Calculated results with some random noise added

1. HfO2 (space group Pca21), F on O's site next to Ti on Hf's site: approximate HSE06 binding energy of the pair in charge state -1 0.71 eV
2. wurtzite GaN, nearest-neighbor pair of a F_N substitution and F replacing a N atom: approximate HSE06 +4/+2 thermodynamic level (from VBM) 1.34 eV
3. wurtzite AlN, complex of Ge at an Al site and Y on the Al site: approximate HSE06 (remark: the host may rearrange around Ge_Al–Y_Al(-1)) +1/-1 level relative to the VBM 4.87 eV
4. α-Al2O3, O interstitial next to the Si-on-Al substitution: approximate HSE06 +1/-1 charge-state transition energy above the VBM 4.04 eV
5. HfZrO4 (space group Pc), nearest-neighbor pair of a missing O atom and N at an O site, an ordered alloy: approximate HSE06 (remark: a level of N_O–v_O may be missing) location of ε(0/-1) above the valence band edge 3.82 eV
6. α-quartz SiO2 (space group P3221), nearest-neighbour configuration of Ge occupying one Si site and substitutional Ge on the Si site: approximate HSE06 binding energy of the pair in charge state 0 0.13 eV
7. 4H-SiC (space group P63mc), complex of Ge on the Si site and S replacing a C atom: approximate HSE06 binding energy with pair and constituents neutral -0.13 eV
8. β-Ga2O3, S substituting for O immediately neighbouring Fe on the Ga sublattice: approximate HSE06 (remark: Fe_Ga–S_O(+6) may not be converged; Fe_Ga–S_O(+5) may not be converged; the host may rearrange around Fe_Ga–S_O(+5); the host may rearrange around Fe_Ga–S_O(+6)) ε(+6/+5) − E_V 0.34 eV
9. B3 AlAs, nearest-neighbor pair of interstitial H and Si in place of one Al atom: approximate HSE06 binding energy (positive if they attract) (Fermi level at the valence band's top) -0.36 eV